# ML estimates

Calculations on Rb2Li4Sc4S9 (space group C2/m) with ML-HSE06 yield an estimated band gap Eg of 2.7 eV.